Task: estimate the ML model of a learned potential result for glassy Ta-O-N (N/(N+O) = 0.27).
Answer: density 6.1 g/cm³

Q: What does an ML model of a learned potential give for glassy Ta0.42Al0.31Ga0.27Ox?
A: The density is 5.4 g/cm³.

Q: What does an ML model of a learned potential give for glassy Ta–As–Sb–Se (12 at.% Ta, 29 at.% As, 12 at.% Sb and 47 at.% Se)?
A: The density is 5.0 g/cm³.

Q: What does an ML model of a learned potential give for glassy Ga–Si–As–Te–Se (20 at.% Ga, 5 at.% Si, 27 at.% As, 9 at.% Te and 39 at.% Se)?
A: The density is 4.5 g/cm³.

Q: What does an ML model of a learned potential give for glassy Si-La-Al-O-N (cation ratio Si:La:Al = 50:37:13, N/(N+O) = 0.4)?
A: The density is 4.4 g/cm³.

Task: estimate the ML model of a learned potential result for glassy Ga–Si–As–Te (20 at.% Ga, 25 at.% Si, 41 at.% As and 14 at.% Te).
Answer: density 4.5 g/cm³

Task: estimate the ML model of a learned potential result for glassy Si–As–Te–Se (14 at.% Si, 25 at.% As, 54 at.% Te and 7 at.% Se).
Answer: density 4.8 g/cm³

Task: estimate the ML model of a learned potential result for glassy La0.5Si0.41Y0.09Ox.
Answer: density 4.8 g/cm³

Q: What does an ML model of a learned potential give for glassy Si-Sr-O-N (cation ratio Si:Sr = 53:47, N/(N+O) = 0.37)?
A: The density is 3.7 g/cm³.

Task: estimate the ML model of a learned potential result for glassy Si-La-O-N (cation ratio Si:La = 79:21, N/(N+O) = 0.24).
Answer: density 3.4 g/cm³

Task: estimate the ML model of a learned potential result for amorphous As10Ge23S67.
Answer: density 2.5 g/cm³

Task: estimate the ML model of a learned potential result for glassy Al-Si-La-O-N (cation ratio Al:Si:La = 49:45:6, N/(N+O) = 0.15).
Answer: density 3.0 g/cm³

Task: estimate the ML model of a learned potential result for glassy Ge–Si–As–Se–S (10 at.% Ge, 17 at.% Si, 5 at.% As, 7 at.% Se and 61 at.% S).
Answer: density 2.1 g/cm³

Q: What does an ML model of a learned potential give for amorphous Al57Si43 oxynitride with 38% N?
A: The density is 2.9 g/cm³.

Q: What does an ML model of a learned potential give for glassy Si-Ti-Sr-O-N (cation ratio Si:Ti:Sr = 66:30:4, N/(N+O) = 0.1)?
A: The density is 2.8 g/cm³.

Task: estimate the ML model of a learned potential result for amorphous As84Y16 oxide.
Answer: density 3.8 g/cm³

Q: What does an ML model of a learned potential give for glassy Si0.42Sr0.42Al0.16Ox?
A: The density is 3.4 g/cm³.

Task: estimate the ML model of a learned potential result for amorphous Si41Tb32Al16Ta11 oxide.
Answer: density 4.4 g/cm³

Task: estimate the ML model of a learned potential result for glassy La-Si-Y-O-N (cation ratio La:Si:Y = 45:41:14, N/(N+O) = 0.21).
Answer: density 4.9 g/cm³

Task: estimate the ML model of a learned potential result for glassy Ta-Si-Ti-O-N (cation ratio Ta:Si:Ti = 46:41:13, N/(N+O) = 0.36).
Answer: density 5.3 g/cm³

Task: estimate the ML model of a learned potential result for glassy Ge–S (28 at.% Ge and 72 at.% S).
Answer: density 2.3 g/cm³

Task: estimate the ML model of a learned potential result for glassy SiAlLaMgOx (Si:Al:La:Mg = 77:12:7:4).
Answer: density 2.6 g/cm³

Q: What does an ML model of a learned potential give for glassy Si0.66Sc0.34Ox?
A: The density is 2.6 g/cm³.

Q: What does an ML model of a learned potential give for glassy Si-Al-O-N (cation ratio Si:Al = 72:28, N/(N+O) = 0.38)?
A: The density is 2.7 g/cm³.

Q: What does an ML model of a learned potential give for amorphous Ta36La24Y24Al16 oxide?
A: The density is 6.1 g/cm³.

Task: estimate the ML model of a learned potential result for glassy Al0.74Ta0.17Si0.09Ox.
Answer: density 4.0 g/cm³

Q: What does an ML model of a learned potential give for glassy Si0.67Ta0.29La0.04Ox?
A: The density is 3.8 g/cm³.

Task: estimate the ML model of a learned potential result for glassy Ge–Te–Se–S (49 at.% Ge, 6 at.% Te, 15 at.% Se and 30 at.% S).
Answer: density 4.1 g/cm³

Q: What does an ML model of a learned potential give for glassy Ge–Si–Se (18 at.% Ge, 5 at.% Si and 77 at.% Se)?
A: The density is 3.8 g/cm³.

Q: What does an ML model of a learned potential give for amorphous Si93Ti7 oxynitride with 27% N?
A: The density is 2.5 g/cm³.

Task: estimate the ML model of a learned potential result for glassy germanium-tellurium (25 at.% Ge and 75 at.% Te).
Answer: density 5.3 g/cm³

Task: estimate the ML model of a learned potential result for amorphous Si21Ge23Sb7S49.
Answer: density 2.7 g/cm³